## Ag2Sn5Te3Se8 in Cm
ML-HSE06 hybrid DFT results
predicted band-gap energy: 0.49 eV

## Ca2Pt3IrZn4 in P-4m2, tetragonal
ML-r2SCAN meta-GGA results
ωp: 3.91 eV

## Cs3Cu2Se2Br in C2/m, monoclinic, (131) surface
ML-r2SCAN+rVV10 results
surface formation energy: 0.23 J/m^2

## Ba5Os3O15Cl in P63cm, hexagonal
ML-r2SCAN meta-GGA results
modulus of rigidity: 23.5 GPa